Surrogate-model predictions

* SiC (No. 186), vanadium hopping between interstitial positions, 4H, doubly positive: surrogate r2SCAN meta-GGA migration barrier 2.91 eV
* monoclinic ZrO2, nearest-neighbour pair of an extra K atom between lattice sites and substitutional C on the O site: surrogate HSE06 pair binding energy at total charge +7 -0.65 eV
* wurtzite AlN, 1NN complex of the As-on-N substitution with Al occupying one N site: estimated HSE06 complex binding energy, Al_N(0) + As_N(0) → Al_N–As_N(0) 0.88 eV
* monoclinic HfO2, C at an O site next to a K atom at an interstitial site: ML-predicted HSE06 binding energy of the pair in charge state 0 0.61 eV
* SiGe, mobile interstitial Ni, q = 0, ordered zinc-blende: estimated r2SCAN diffusion barrier 0.51 eV
* antiferrodistortive SrTiO3, single Ca atom replacing Ti adjacent to an interstitial Be atom: ML-predicted HSE06 binding energy (positive if they attract) (between neutral defects) 5.4 eV
* Y3Al5O12, B_i in the +1 charge state, garnet: ML-predicted r2SCAN migration enthalpy 1.27 eV
* α-quartz SiO2, interstitial K atom with the F_O substitutional defect as its nearest neighbour: ML-HSE06 charge-conserving binding energy for F_O(+1) + K_i(+1) → F_O–K_i(+2) -0.86 eV